Estimates for ideal, clean interfaces

1. Zr3AlN (010) on a LaPb3 (111) substrate: estimated r²SCAN+rVV10 work per unit area to separate the interface into two free surfaces 2.5 J m⁻²